Machine-learning estimates (not simulated directly)

1. nickel diarsenide (Pa3̄, No. 205): ML-DFT (r2SCAN) vibrational Helmholtz free energy at 600 K -121 meV/atom
2. Be1 Cu2 Sn1 Te4 (P2₁/c, No. 14): ML-r²SCAN+rVV10 vibrational Helmholtz free energy at 600 K -187 meV/atom
3. Ge4 O5 S15 Si6 (Amm2, No. 38): ML-DFT (r2SCAN) vibrational Helmholtz free energy at 600 K -75 meV/atom
4. NaMgAu5 (I-4m2): ML-DFT (r2SCAN) vibrational Helmholtz free energy at 600 K -235 meV/atom
5. As4 Cd1 In4 S1 (R3m, No. 160): ML-DFT (r2SCAN) vibrational Helmholtz free energy at 600 K -188 meV/atom
6. gallium orthotantalate (Pbcn, No. 60): ML-DFT (r2SCAN) vibrational Helmholtz free energy at 600 K -30 meV/atom
7. Ba10H6CaN4O4 (I41/amd): ML-r²SCAN+rVV10 vibrational Helmholtz free energy at 600 K -102 meV/atom
8. As1 Rh1 Ta1 (F4̄3m, No. 216): ML-DFT (r2SCAN) vibrational Helmholtz free energy at 600 K -169 meV/atom
9. SeV2Al20 (Fd-3m): ML-DFT (r2SCAN) vibrational Helmholtz free energy at 600 K -94 meV/atom
10. Ca3ZnPtO6 (P-1): ML-DFT (r2SCAN) vibrational Helmholtz free energy at 600 K -66 meV/atom
11. Al2 N4 O1 Sr4 (Cmce, No. 64): ML-DFT (r2SCAN) vibrational Helmholtz free energy at 600 K -73 meV/atom
12. Ga1 O6 Sc1 Ti1 Zn1 (R3, No. 146): ML-DFT (r2SCAN) vibrational Helmholtz free energy at 600 K -37 meV/atom
13. α-diplatinum silicide: ML-DFT (r2SCAN) vibrational Helmholtz free energy at 600 K -148 meV/atom
14. I1 O6 Ra2 Rb1 (R3̄, No. 148): ML-r²SCAN+U vibrational Helmholtz free energy at 600 K -115 meV/atom
15. cesium tetrathiotungstate (Pnma, No. 62): ML-r²SCAN+rVV10 vibrational Helmholtz free energy at 600 K -200 meV/atom
16. C3 Ni1 Zr4 (P6₃/mmc, No. 194): ML-DFT (r2SCAN) vibrational Helmholtz free energy at 600 K -72 meV/atom
17. rock salt neptunium monoarsenide: ML-DFT (r2SCAN) vibrational Helmholtz free energy at 600 K -205 meV/atom
18. B1 F1 H6 N7 O3 (P1̄, No. 2): ML-r²SCAN+rVV10 vibrational Helmholtz free energy at 600 K 119 meV/atom
19. As1 B1 N6 Sn3 Sr3 (P6̄2m, No. 189): ML-DFT (r2SCAN) vibrational Helmholtz free energy at 600 K -84 meV/atom
20. Sr3GeN (Pm-3m): ML-DFT (r2SCAN) vibrational Helmholtz free energy at 600 K -195 meV/atom
21. Sr5Te4 (I4/m): ML-DFT (r2SCAN) vibrational Helmholtz free energy at 600 K -248 meV/atom
22. Ag1 Te2 Y1 (P4̄2₁m, No. 113): ML-r²SCAN+rVV10 vibrational Helmholtz free energy at 600 K -240 meV/atom
23. Cs2 Se4 W1 (Pnma, No. 62): ML-r²SCAN+rVV10 vibrational Helmholtz free energy at 600 K -248 meV/atom
24. Cd3 O4 Rb2 (Cm, No. 8): ML-DFT (r2SCAN) vibrational Helmholtz free energy at 600 K -153 meV/atom
25. Ba2 Co1 O6 S1 (Fm3̄m, No. 225): ML-r²SCAN+U vibrational Helmholtz free energy at 600 K -52 meV/atom
26. Br2 Cl1 Mo3 O12 Sm3 (C2/c, No. 15): ML-DFT (r2SCAN) vibrational Helmholtz free energy at 600 K -85 meV/atom
27. InSb2Se (R3m): ML-r²SCAN+rVV10 vibrational Helmholtz free energy at 600 K -243 meV/atom
28. C1 Co3 O8 (P6₃mc, No. 186): ML-r²SCAN+U vibrational Helmholtz free energy at 600 K 17 meV/atom
29. Ba2 O11 Y4 Yb2 (Cmmm, No. 65): ML-r²SCAN+U vibrational Helmholtz free energy at 600 K -86 meV/atom
30. Cl2 F12 Ra7 (P6̄, No. 174): ML-DFT (r2SCAN) vibrational Helmholtz free energy at 600 K -170 meV/atom
31. F4 Pd1 Sr1 (R3m, No. 160): ML-DFT (r2SCAN) vibrational Helmholtz free energy at 600 K -116 meV/atom
32. Cu1 Gd1 Sr1 Te3 (Cmcm, No. 63): ML-r²SCAN+rVV10 vibrational Helmholtz free energy at 600 K -235 meV/atom